Predictions of a model fitted to DFT (not calculations)

According to ML-r²SCAN, a-Fe$_{70}$Si$_{11}$P$_{11}$Nb$_{8}$ (remark: a learned potential made the glass) has an energy of formation from the elements of -0.1 eV atom⁻¹. At the ML-r2SCAN+rVV10 level, melt-quenched amorphous SiO$_{2}$-HfO$_{2}$-SrO (molar ratio 79:16:5) (remark: a learned potential made the glass) shows an energy of formation from the elements of -3.1 eV atom⁻¹. At the ML-r2SCAN+rVV10 level, melt-quenched amorphous SnO$_{2}$-ZnO-Y$_{2}$O$_{3}$ (molar ratio 68.8:27.1:4.2) (remark: a learned potential made the glass) shows an energy of formation from the elements of -1.9 eV atom⁻¹. At the ML-r2SCAN+rVV10 level, melt-quenched amorphous ZnO-WO$_{3}$-In$_{2}$O$_{3}$ (molar ratio 69.8:26:4.2) (remark: a learned potential made the glass) shows an energy of formation from the elements of -1.9 eV atom⁻¹. At the ML-r2SCAN+rVV10 level, a-Ti$_{76}$Sb$_{24}$ (remark: a learned potential made the glass) shows an energy of formation from the elements of -0.3 eV atom⁻¹. According to ML-r2SCAN+rVV10, amorphous Si36B34Zr30 oxide (remark: a learned potential made the glass) has an energy of formation from the elements of -3.0 eV atom⁻¹. At the ML-r2SCAN+rVV10 level, melt-quenched amorphous B$_{0.57}$Al$_{0.24}$Si$_{0.19}$O$_{0.9}$N$_{0.46}$ (remark: a learned potential made the glass) shows an energy of formation from the elements of -2.1 eV atom⁻¹. According to ML-r2SCAN+rVV10, melt-quenched amorphous Ga$_{2}$O$_{3}$-Al$_{2}$O$_{3}$-SnO$_{2}$ (molar ratio 58.5:30.2:11.3) (remark: a learned potential made the glass) has an energy of formation from the elements of -2.4 eV atom⁻¹. According to ML-r2SCAN+rVV10, melt-quenched amorphous La$_{2}$O$_{3}$-SiO$_{2}$ (molar ratio 42.9:57.1) (remark: a learned potential made the glass) has an energy of formation from the elements of -3.5 eV atom⁻¹. According to ML-r2SCAN+rVV10, melt-quenched amorphous Ge$_{91}$B$_{9}$ (remark: a learned potential made the glass) has an energy of formation from the elements of 0.2 eV atom⁻¹. According to ML-r2SCAN+rVV10, amorphous Al87Si13 oxynitride with 27% N (remark: a learned potential made the glass) has an energy of formation from the elements of -2.6 eV atom⁻¹. At the ML-r2SCAN+rVV10 level, melt-quenched amorphous Al$_{2}$O$_{3}$-TiO$_{2}$-Nb$_{2}$O$_{5}$ (molar ratio 33.3:51.9:14.8) (remark: a learned potential made the glass) shows an energy of formation from the elements of -3.2 eV atom⁻¹. According to ML-r²SCAN, a-Mo$_{67}$B$_{28}$P$_{5}$ (remark: a learned potential made the glass) has an energy of formation from the elements of 0.0 eV atom⁻¹. At the ML-r2SCAN+rVV10 level, melt-quenched amorphous TiO$_{2}$-WO$_{3}$-Nb$_{2}$O$_{5}$ (molar ratio 75:20.8:4.2) (remark: a learned potential made the glass) shows an energy of formation from the elements of -3.0 eV atom⁻¹. At the ML-r2SCAN+rVV10 level, melt-quenched amorphous ZrO$_{2}$-SiO$_{2}$ (26 mol% SiO$_{2}$, balance ZrO$_{2}$) (remark: a learned potential made the glass) shows an energy of formation from the elements of -3.5 eV atom⁻¹. At the ML-r²SCAN level, a-Co$_{72}$Zr$_{15}$B$_{13}$ (remark: a learned potential made the glass) shows an energy of formation from the elements of -0.1 eV atom⁻¹. At the ML-r2SCAN+rVV10 level, melt-quenched amorphous B$_{2}$O$_{3}$-Al$_{2}$O$_{3}$-PbO (molar ratio 36:24:40) (remark: a learned potential made the glass) shows an energy of formation from the elements of -2.5 eV atom⁻¹. At the ML-r2SCAN+rVV10 level, melt-quenched amorphous Se$_{56}$Ga$_{27}$Te$_{17}$ (remark: a learned potential made the glass) shows an energy of formation from the elements of -0.4 eV atom⁻¹. At the ML-r2SCAN+rVV10 level, melt-quenched amorphous Si$_{0.6}$B$_{0.4}$O$_{1.24}$N$_{0.37}$ (remark: a learned potential made the glass) shows an energy of formation from the elements of -2.3 eV atom⁻¹. At the ML-r2SCAN+rVV10 level, amorphous C68Si32 at 2.462 g/cm³ (remark: a learned potential made the glass) shows an energy of formation from the elements of 0.5 eV atom⁻¹. At the ML-r2SCAN+rVV10 level, melt-quenched amorphous TiO$_{2}$-La$_{2}$O$_{3}$-SiO$_{2}$-Na$_{2}$O (molar ratio 44.6:18.5:28:8.9) (remark: a learned potential made the glass) shows an energy of formation from the elements of -3.3 eV atom⁻¹. According to ML-r2SCAN+rVV10, amorphous C50H39Si11 at 2.476 g/cm³ (remark: a learned potential made the glass) has an energy of formation from the elements of 0.3 eV atom⁻¹. According to ML-r2SCAN+rVV10, melt-quenched amorphous H$_{64}$Ni$_{24}$Si$_{12}$ (mass density 1.297 g cm⁻³) (remark: a learned potential made the glass) has an energy of formation from the elements of 0.0 eV atom⁻¹. According to ML-r2SCAN+rVV10, amorphous Hf51B27Si17Sr5 oxide (remark: a learned potential made the glass) has an energy of formation from the elements of -3.3 eV atom⁻¹. According to ML-r2SCAN+rVV10, melt-quenched amorphous Te$_{52}$W$_{24}$S$_{24}$ (remark: a learned potential made the glass) has an energy of formation from the elements of -0.2 eV atom⁻¹. At the ML-r2SCAN+rVV10 level, amorphous Ta53Zr47 oxide (remark: a learned potential made the glass) shows an energy of formation from the elements of -3.3 eV atom⁻¹. At the ML-r²SCAN level, amorphous Fe64Si29Co7 (remark: a learned potential made the glass) shows an energy of formation from the elements of -0.1 eV atom⁻¹. At the ML-r2SCAN+rVV10 level, melt-quenched amorphous Si$_{72}$C$_{15}$O$_{13}$ (mass density 2.451 g cm⁻³) (remark: a learned potential made the glass) shows an energy of formation from the elements of -0.3 eV atom⁻¹. According to ML-r2SCAN+rVV10, melt-quenched amorphous Si$_{0.89}$Nb$_{0.11}$O$_{1.25}$N$_{0.54}$ (remark: a learned potential made the glass) has an energy of formation from the elements of -2.3 eV atom⁻¹. At the ML-r2SCAN+rVV10 level, melt-quenched amorphous Al$_{2}$O$_{3}$-HfO$_{2}$ (molar ratio 36.1:63.9) (remark: a learned potential made the glass) shows an energy of formation from the elements of -3.5 eV atom⁻¹. At the ML-r²SCAN level, a-Zn$_{62}$Hf$_{38}$ (remark: a learned potential made the glass) shows an energy of formation from the elements of -0.1 eV atom⁻¹. According to ML-r2SCAN+rVV10, melt-quenched amorphous ZnO-In$_{2}$O$_{3}$ (25.8 mol% In$_{2}$O$_{3}$, balance ZnO) (remark: a learned potential made the glass) has an energy of formation from the elements of -1.6 eV atom⁻¹.